FeHf on amorphous SiO2 by ML-DFT-r2SCAN (remark: a learned potential made the glass; this method failed a lab check) => effective work function 3.70 eV
YMg2Ni2 in I4/mmm by ML-DFT-r2SCAN => incompressibility 73 GPa
Zr0.97Ta0.03O2.015 glass by ML-DFT-r2SCAN (remark: a learned potential made the glass) => static relative permittivity εr 24.3
wolframite-type GaNbO4 by ML-PBEsol+U (remark: without LO-TO splitting) => highest-frequency Γ mode without LO–TO splitting 818 cm⁻¹
β-AlIn0.5Ga0.5O3/β-AlGaO3 on β-Al0.75Ga1.25O3(001) by an ML model of a dielectric-dependent hybrid+SOC (remark: this method failed a lab check) => valence-band edge of the first layer above that of the second layer 0.27 eV
La2Ir4Ga3Ge in P-4m2 by ML-DFT-r2SCAN => predicted E_gap 0.00 eV
Ni3Sn4(001)/La2O2Se(0001) by ML-r2SCAN+rVV10 (remark: this method failed a lab check) => work of separation per unit area 0.89 J m-2
NaZr2O2 in R-3m by ML-DFT-r2SCAN => incompressibility 108 GPa